| compound | theory | remark | static dielectric constant |
|---|---|---|---|
| amorphous In45Al33Hf14S8 oxide | ML-r2SCAN meta-GGA | a learned potential made the glass | 13.1 |